Machine-learning estimates for known or invented materials (not first-principles results)

orthorhombic LuYAl2O6 (Ibca, no. 73), temperature: 300 K | ML-r2SCAN meta-GGA | phonon thermal conductivity: 6.4 W/(m K)